Approximate values from a learned model for real and hypothetical materials.

At the ML-DFT-r2SCAN level, Cu4Zn5 (P4/mmm) shows an intrinsic resistivity at 300 K of 4.9 μΩ cm.
According to ML-DFT-r2SCAN, the Sr-Ca-Sn compound Sr9Ca3Sn20 (Imm2) has an intrinsic resistivity at 300 K of 107 μΩ cm.
At the ML-DFT-r2SCAN level, the V-Ga compound V3Ga4 (P4/nmm) shows an intrinsic resistivity at 300 K of 38.6 μΩ cm.
According to ML-DFT-PBEsol, AlGa3Ag4Te8 (aluminum gallium silver telluride) (R3m) has an intrinsic resistivity at 300 K of 76 μΩ cm.
At the ML-DFT-PBEsol level, VW2B2 (vanadium tungsten boride) (R-3m) shows an intrinsic resistivity at 300 K of 11.2 μΩ cm.
According to ML-DFT-r2SCAN, Ho4Ir3Pt (Pm-3m) has an intrinsic resistivity at 300 K of 8.9 μΩ cm.
According to ML-PBEsol+SOC, the Ag-Au-Al compound AgAu6Al (P4/mmm) has an intrinsic resistivity at 300 K of 9.4 μΩ cm.
At the ML-DFT-r2SCAN level, the Sc-Mg compound ScMg2 (Imma) shows an intrinsic resistivity at 300 K of 22.7 μΩ cm.
According to ML-DFT-r2SCAN, Pd4AuGaP (P4/mmm) has an intrinsic resistivity at 300 K of 15.5 μΩ cm.
At the ML-DFT-r2SCAN level, the Na-Mn-Tl compound Na2MnTl (P1) shows an intrinsic resistivity at 300 K of 81 μΩ cm.
According to ML-DFT-r2SCAN, the Ti-Ta-V compound Ti2Ta4V (P-1) has an intrinsic resistivity at 300 K of 86 μΩ cm.
At the ML-DFT-PBEsol level, PuOsB4 (Cmmm) shows an intrinsic resistivity at 300 K of 61 μΩ cm.
According to ML-DFT-PBEsol, Co2FeIn (P4/mmm) has an intrinsic resistivity at 300 K of 10.1 μΩ cm.
At the ML-DFT-PBEsol level, BaGa2Si2 (barium gallium silicide) (I4/mmm) shows an intrinsic resistivity at 300 K of 23.1 μΩ cm.
According to ML-DFT-PBEsol, Ta2Nb5Zn7Ga3Mo (I4/mmm) has an intrinsic resistivity at 300 K of 36.1 μΩ cm.
At the ML-DFT-PBEsol level, GdCo2Ge2 (gadolinium cobalt germanide) (I4/mmm) shows an intrinsic resistivity at 300 K of 20.4 μΩ cm.
According to ML-DFT-PBEsol, CaZrP2 (calcium zirconium phosphide) (R-3m) has an intrinsic resistivity at 300 K of 30.6 μΩ cm.
At the ML-DFT-r2SCAN level, the V-Mo-Al compound V5Mo6Al (Cmmm) shows an intrinsic resistivity at 300 K of 33.2 μΩ cm.
At the ML-DFT-r2SCAN level, ScTaZnRh3 (Amm2) shows an intrinsic resistivity at 300 K of 23.9 μΩ cm.
According to ML-DFT-r2SCAN, YTi3N4 (Cmmm) has an intrinsic resistivity at 300 K of 29.5 μΩ cm.
At the ML-DFT-r2SCAN level, Ba2Nb5O9 (barium niobium oxide) (P4/mmm) shows an intrinsic resistivity at 300 K of 23.1 μΩ cm.
At the ML-PBEsol+SOC level, Hf2TiAl3 (P4/mmm) shows an intrinsic resistivity at 300 K of 22.6 μΩ cm.
At the ML-PBEsol+SOC level, the Li-Ir-Be compound LiIrBe2 (Fm-3m) shows an intrinsic resistivity at 300 K of 10.0 μΩ cm.
At the ML-DFT-r2SCAN level, Y2Hf3Ti4N3 (Cmc21) shows an intrinsic resistivity at 300 K of 79 μΩ cm.